Predictions of a model fitted to DFT for possibly hypothetical materials:

When Ru(0001) deposited on RuO2(110) is calculated with ML-r2SCAN+rVV10 (remark: this method failed a lab check), the work of separation is 2.6 J m-2.
We ran ML-r²SCAN on a (11-20) slab of Sr9Ca17BeO27 (strontium calcium beryllium oxide) (space group R3m) (from the bulk band edges) and found that its ionization potential (IP) is 3.9 eV.
We ran ML-r2SCAN+rVV10 on Be5O3S2 (space group P3) and found that its compression modulus is 153 GPa.
When a neutral Pt vacancy in Cu4Si4Ni3Pd7Pt6 (space group Pmmm) (Pt-rich) is calculated with ML-r²SCAN, the defect formation enthalpy ΔHf is 1.2 eV.
We ran ML-r2SCAN with HSE06 band edges on a substitutional O impurity at the S site in BaPd2S4 (barium palladium sulfide) (space group P21/m) (remark: further charges may be stable) and found that its (0/-) defect level above the top of the valence band is 1.6 eV.
When a-Si0.51Ga0.37Zr0.12O0.797N0.679 is calculated with ML-r²SCAN (remark: a learned potential made the glass), the static relative permittivity εr is 11.
We ran ML-r²SCAN on a Ti3Ru/amorphous HfO2 gate stack, with 7 O/nm² at the interface (remark: a learned potential made the glass) and found that its work of separation W_sep without relaxation is 3.7 J m-2.
When B vacancy in Na10B10Te2Se3S15 (space group P21/m) (in the growth that favours it most) is calculated with ML-r2SCAN with HSE06 band edges (remark: further charges may be stable), the defect formation enthalpy with the Fermi energy at midgap is 1.4 eV.
When RbTbCdTe3 (rubidium terbium cadmium telluride) (space group Cmcm) is calculated with ML-r2SCAN and r2SCAN+rVV10, the static relative permittivity is 12.
When BaAu3GaS4 (barium gold gallium sulfide) (space group P-1) is calculated with ML-r²SCAN, the formation energy from the elements is -0.8 eV per atom.
We ran ML-r²SCAN on Ge and Mg on each other's sites in Ba3Ca2Mg5Ge5 (space group P4mm) (charge: 0) and found that its antisite pair formation energy (nearby sites) is 2.3 eV.
We ran ML-r²SCAN on Ti3Fe7B2 (titanium iron boride) (space group R-3m) and found that its plasma frequency is 2.6 eV.
We ran ML-r²SCAN on Ag7Sn8Mo14Rh8 intermetallic (space group Imm2) and found that its compression modulus is 171 GPa.
We ran ML-r2SCAN+rVV10 on a film of NaI(110) on NaNO3(10-11) (remark: this method failed a lab check) and found that its work of separation is 0.3 J m-2.
We ran ML-r2SCAN+rVV10 with HSE06 band edges on the CoSi2(110)–monolayer GaTe interface (remark: this method failed a lab check) and found that its n-type SBH is 0.6 eV.
When amorphous Si74P22Ta4 oxide is calculated with ML-r²SCAN (remark: a learned potential made the glass), the static relative permittivity εr is 4.3.
We ran ML-r²SCAN on Cs3InGa8 (space group I-4m2) and found that its estimated E_gap is 0.4 eV.
We ran ML-r²SCAN on Sr2ZnRuO6 (strontium zinc ruthenium oxide) (space group C2/m) (remark: without LO-TO splitting) and found that its top zone-centre optical mode is 740 cm-1.
We ran ML-r²SCAN on Th3W5N8 (thorium tungsten nitride) (space group P21212) and found that its estimated E_gap is 0.0 eV.
We ran ML-r2SCAN with HSE06 band edges on a substitutional C impurity at the As site in AlAsTe (space group P213) (remark: further charges may be stable) and found that its (0/-) defect level above the top of the valence band is 0.0 eV.
When Pb(111) deposited on SrF2(110) is calculated with ML-r2SCAN+rVV10 with HSE06 band edges, the n-type SBH is 3.9 eV.
When Sn3Mg2Ca4P3Br9 (space group Cm) is calculated with ML-r2SCAN+rVV10, the effective mass of electrons is 0.4 mₑ.
We ran ML-r2SCAN+rVV10 on SrPr2Te4 (strontium praseodymium telluride) (space group P2/m) and found that its rigidity modulus is 20 GPa.
We ran ML-r²SCAN on Ti3B14O8 (space group F-43m) and found that its bulk resistivity at room temperature is 65 micro-ohm cm.
We ran ML-r2SCAN+rVV10 on amorphous Al46Sr33B21 oxide (remark: a learned potential made the glass) and found that its mass density (ρ) is 3.4 g/cc.
We ran ML-DD-RSH-CAM on a substitutional I impurity at the Se site in Lu2Se3 (lutetium selenide) (space group P-1) (remark: further charges may be stable) and found that its (+/0) defect level above the top of the valence band is 2.5 eV.
When a (103) slab of LiZrSb (lithium zirconium antimonide) (space group P4/nmm) is calculated with ML-r²SCAN, the E_vac − EF is 3.6 eV.
When a (010) slab of CuGeAlSe3 (space group Cc) is calculated with ML-r2SCAN+rVV10, the ionization potential (IP) is 5.3 eV.
When Sr2MnWO6 (strontium manganese tungsten oxide) (space group Fm-3m) is calculated with ML-HSE06, on the structure from r2SCAN+U, the optical dielectric constant is 4.2.
We ran ML-r²SCAN on a Ta3Tc/amorphous ZrO2 gate stack (remark: a learned potential made the glass; this method failed a lab check) and found that its effective gate work function φm,eff is 4.0 eV.
We ran ML-r²SCAN on Ti3Zn5Ga5Au4 intermetallic (space group P3) and found that its compression modulus is 114 GPa.
We ran ML-r2SCAN with hybrid band edges on amorphous Ga0.7Si0.3O1.41N0.16 in contact with InGaAs2 (remark: a learned potential made the glass; this method failed a lab check) and found that its electron injection barrier is 1.6 eV.